Values estimated by a neural network for known or invented materials (not simulated directly):

At the ML-r2SCAN level, Co3 Si2 Sr1 (P6/mmm, #191) shows a −ε′/ε″ (633 nm) of 0.26. According to ML-r2SCAN + spin-orbit coupling, F4 H3 O3 S3 (C2/c, #15) has a valence-band spin-splitting constant of 0.0000 eV Å. At the ML-r2SCAN level, Zr16Al2V6In9 (P4/nmm) shows an imaginary part of the interband dielectric function at 3 eV of 17.2. At the ML-r2SCAN+U level, Ce5 Mn6 Ni4 O20 (P2$_1$/m, #11) shows a predicted minimum direct energy gap of 0.41 eV. According to ML-r2SCAN, Au2 Ga1 Sn1 Sr1 (P4/nmm, #129) has a worst-axis ρ$_{0λ}$ of 29.3 ×10⁻¹⁶ Ω m². According to ML-r2SCAN, ZrTa(PO4)3 (P32) has a maximum thickness-shear-mode (TSM) coupling coefficient k² of 0.2 %. At the ML-r2SCAN level, Co1 Mg1 Rh1 V1 (Pmmm, #47) shows a reflectance at 450 nm of 58.6 %. At the ML-r2SCAN+U+rVV10 level, Np3SeCl7 (P3) shows an electron effective mass in the ab plane of 29 m0.